Machine-learning estimates, not calculations

Crystal	Symmetry	System	Functional	Remark	Result
zinc-blende GaAs	-	Fe_Ga-Zn_Ga complex	surrogate HSE06	-	pair binding energy (Fe_Ga(0) + Zn_Ga(-1) + h⁺ → Fe_Ga–Zn_Ga(0)) 0.17 eV
α-Al2O3	-	Na interstitial immediately neighbouring Be occupying one Al site	ML-predicted HSE06	shallow levels aren't counted	energy of the 0/-2 transition above the valence band top 8.09 eV
bixbyite In2O3	Ia-3	P substituting for O paired with a N atom at an interstitial site	estimated HSE06	-	binding energy associated with P_O(+1) + N_i(0) → P_O–N_i(+1) 1.65 eV
zinc-blende InP	F-43m	Ta_In-V_P pair	estimated HSE06	shallow levels aren't counted	+3/+2 thermodynamic level (from VBM) 0.3 eV
quartz (SiO2)	P3221	nearest-neighbour pair of an interstitial Na atom and Cd at a site normally held by Si	ML-HSE06	shallow levels aren't counted	E(+1/0) − E_VBM 0.84 eV
h-BN	P63/mmc	first-neighbour pair formed by O at a site normally held by N and Mo occupying one B site	surrogate HSE06	shallow levels aren't counted	+2/+1 level, VBM-referenced 1.5 eV
alpha-GaN	-	single F atom replacing N in the first coordination shell of a single Ni interstitial	estimated HSE06	shallow levels aren't counted	transition level above valence band (+3/+2) 0.38 eV
Hf0.5Zr0.5O2 in hafnia's polar orthorhombic form, with Hf and Zr in alternate (001) planes	-	first-neighbour pair formed by the W-on-Hf substitution and the Hf vacancy	ML-estimated HSE06	shallow levels aren't counted	-3/-4 level relative to the VBM 4.29 eV
argutite (GeO2)	-	Ga occupying one Ge site in the first coordination shell of Ba at a site normally held by Ge	surrogate HSE06	shallow levels aren't counted	(-1/-2) level measured from the valence band maximum 1.81 eV
SiC	-	Hf_C bound to a nearest-neighbour C vacancy in charge state 0, 3C	ML-r2SCAN	-	rate-limiting migration barrier 5.41 eV
HfO2	P21/c	+3 state of diffusing Co interstitials, monoclinic	ML-estimated r2SCAN	-	migration energy 3.46 eV
ZnO	P63mc	vacancy-mediated phosphorus diffusion, wurtzite, on Zn's site, paired with a vacancy of Zn, charge +1	ML-predicted r2SCAN	-	activation energy for migration 2.88 eV